Predictions of a model fitted to DFT for known or invented materials (not calculations).

* Ga7Sc3Si3 (space group Fd-3m, No. 227): ML-r²SCAN mean ε2 over 800–2500 nm (interband only, no Drude term) 69.8
* SnFe2ThC (space group Cmcm, No. 63): ML-r²SCAN min(E_non-FM) − EFM -170 meV per magnetic atom